Machine-learning estimates, not calculations

Pm-3m Ni3Ge(111) on Pm-3m BaNbO3(111) by ML-r2SCAN+rVV10 => work of separation 2.98 J/m²
SrHfO₃(001) [Pnma]/SnO₂(100) [P4₂/mnm] stack by ML-r2SCAN+rVV10 => work of separation 2.43 J/m²
Pm-3n V3Ge(100) on Pnma Pt2Ge3(201) by ML-r2SCAN+rVV10 => work of separation 3.33 J/m²
TaB(001) [Cmcm]/Na(100) [Im-3m] stack by ML-r2SCAN+rVV10 => work of separation 1.26 J/m²
Cmcm CaAg(111) on C2/m Ga2O3(100) by ML-r2SCAN+rVV10 (remark: this method failed a lab check: work of separation) => work of separation 1.09 J/m²
Nb₃Te(100) [Pm-3n]/ScB₂(11-20) [P6/mmm] stack by ML-r2SCAN+rVV10 => work of separation 4.25 J/m²
Sr(001) deposited on Li-terminated LiAlO₂(101) by ML-r2SCAN+rVV10 (remark: this method failed a lab check: a work of adhesion's change between two substrates) => work of separation 0.71 J/m²
Pd₃S(111) [Cmcm]/ScPt(110) [Pm-3m] stack by ML-r2SCAN+rVV10 => work of separation 3.2 J/m²
LaZn(110) [Pm-3m]/Al(110) [Fm-3m] stack by ML-r2SCAN+rVV10 => work of separation 2.01 J/m²
ZrN(100) [Fm-3m]/TmMg(110) [Pm-3m] stack by ML-r2SCAN+rVV10 => work of separation 2.11 J/m²
Pd(111) [Fm-3m]/Sr₃BiN(110) [Pm-3m] stack by ML-r2SCAN+rVV10 (remark: this method failed a lab check: work of separation) => work of separation 1.52 J/m²
Ti₂O(0001) [P-3m1]/K₃Bi(0001) [P6₃/mmc] stack by ML-r2SCAN+rVV10 (remark: this method failed a lab check: work of separation) => work of separation 0.94 J/m²
Y₂BiO₂(001) [I4/mmm]/YI₃(0001) [R-3] stack by ML-r2SCAN+rVV10 (remark: this method failed a lab check: work of separation) => work of separation 0.74 J/m²
TiB(001) [Pnma]/MnBi(10-10) [P6₃/mmc] stack by ML-r2SCAN+rVV10 => work of separation 2.47 J/m²
Bi₂In₄S₉(001) [P2₁/m]/La₂Zr₂O₇(110) [Fd-3m] stack by ML-r2SCAN+rVV10 => work of separation 0.74 J/m²
Cd(0001) deposited on brookite-structured TiO₂(110) by ML-r2SCAN+rVV10 (remark: this method failed a lab check: a work of adhesion's change between two substrates) => work of separation 0.55 J/m²
Ta(111) [Im-3m]/Ir₃Si(110) [I4/mcm] stack by ML-r2SCAN+rVV10 => work of separation 6.88 J/m²
NdZn(111) [Pm-3m]/LiGa(111) [Fd-3m] stack by ML-r2SCAN+rVV10 => work of separation 1.6 J/m²
Cs(100) [Im-3m]/AuSn(10-10) [P6₃/mmc] stack by ML-r2SCAN+rVV10 => work of separation 1.06 J/m²
LaBi(100) [Fm-3m]/Ge(111) [Fd-3m] stack by ML-r2SCAN+rVV10 (remark: this method failed a lab check: work of separation) => work of separation 1.34 J/m²
PtGe(101) [Pnma]/AuSn₄(001) [Ccce] stack by ML-r2SCAN+rVV10 => work of separation 1.63 J/m²
ZrW₂(110) [Fd-3m]/Cu₂ZnGeS₄(110) [I-42m] stack by ML-r2SCAN+rVV10 (remark: this method failed a lab check: work of separation) => work of separation 3.18 J/m²
Pm-3m VIr3(111) on Im-3m Fe(111) by ML-r2SCAN+rVV10 => work of separation 4.35 J/m²
Re(0001) [P6₃/mmc]/GeO₂(10-10) [P3₁21] stack by ML-r2SCAN+rVV10 (remark: this method failed a lab check: work of separation) => work of separation 3.23 J/m²